Formula; Space group; Functional; Interband ε2 at 5 eV
Ir2ZrSi2; No. 139; ML-r²SCAN; 10
Pd21Pb2P6; Fm-3m; ML-r²SCAN; 6.8
W6Ir3CrY2; No. 156; ML-r²SCAN; 13
AlIrIn2; Cmcm; ML-r²SCAN; 10
Al20Ga2Y; No. 227; ML-r²SCAN; 2.9
LaPd9Zn3; C2/m; ML-r²SCAN; 5.6
La5Ni2Sc5; C2/m; ML-r²SCAN; 4.9
CuMg2Sc; No. 63; ML-r²SCAN; 5.6
Ta2CAs; No. 166; ML-r²SCAN; 12
TiRh5S8; No. 216; ML-r²SCAN; 5.8
Ga3Ir12Zn; No. 123; ML-r²SCAN; 7.9
La9Ca2Te2PN8; No. 139; ML-r²SCAN+rVV10; 7.6
Bi6ZnCo4; No. 87; ML-r²SCAN; 8.4
Sr5Mg5Pd6Pt4; Pmmn; ML-r²SCAN; 3.7
GaCo2Ba; No. 59; ML-r²SCAN; 4.6
Y6SbP2S3; No. 12; ML-r²SCAN+rVV10; 7.0